Formula; Symmetry; Theory; Result
Ca₃SSnO₆; No. 167; ML-HSE06 hybrid DFT; ion-clamped dielectric constant 3.7
Zn₅In₄As₄Te₅; No. 44; ML-r2SCAN and r2SCAN+rVV10; ion-clamped dielectric constant 10
antifluorite potassium telluride; -; ML-r2SCAN meta-GGA; ion-clamped dielectric constant 3.2
AsOBr3; Pnma; ML-r2SCAN meta-GGA; clamped-ion permittivity ε_∞ computed with the r2SCAN functional 3.6
ordered Mg₀.₇₅Cd₀.₁₈₇₅Hg₀.₀₆₂₅Te; No. 215; ML-HSEsol; ion-clamped dielectric constant 5.7
SrMgGeTe₂Se₂; No. 15; ML-r2SCAN and r2SCAN+rVV10; ion-clamped dielectric constant 7.1
silver bismuth oxide (AgBiO₂); No. 11; ML-r2SCAN and r2SCAN+rVV10; ion-clamped dielectric constant 6.0
lutetium gallium oxide (LuGaO₃); No. 185; ML-PBE0; ion-clamped dielectric constant 3.7
CaNdMgNbO6; P21; ML-HSE06, on the structure from r2SCAN+U; ion-clamped dielectric constant 4.0
YAgOS; No. 161; ML-r2SCAN meta-GGA; ion-clamped dielectric constant 5.9
lithium strontium ruthenium oxide (LiSr₃RuO₆); No. 167; ML-HSE06 hybrid DFT; ion-clamped dielectric constant 4.3
zinc tin sulfide (Zn₁₅SnS₁₆); No. 217; ML-r2SCAN meta-GGA; ion-clamped dielectric constant 5.8
gallium titanium oxide (Ga₂Ti₃O₈); No. 2; ML-HSE06 hybrid DFT; ion-clamped dielectric constant 4.8
Sr3MnN3; Cmcm; ML-r2SCAN meta-GGA; ion-clamped dielectric constant 7.1
ordered BaHf₀.₅Zr₀.₅S₃; No. 225; ML-r2SCAN meta-GGA; clamped-ion permittivity ε_∞ computed with the r2SCAN functional 8
BaRaLaScAg₂S₆; No. 161; ML-r2SCAN and r2SCAN+rVV10; ion-clamped dielectric constant 6.2